# Surrogate-model predictions for materials that may not exist

[ML-r2SCAN+rVV10] Pb₂Ca(CAs)₆ (P4̄2m): effective mass of electrons along the crystallographic c axis = 0.57 m0